Estimates from a network trained on simulations for materials that may not exist (not calculations):

ML-r2SCAN meta-GGA predicts that Sr₅Pd₃ [No. 70] has a ħω_p of 2.1 eV. ML-r2SCAN meta-GGA gives Ca₁₄ThAlSn₇Rh₁₄ [No. 65] a ħω_p of 2.4 eV.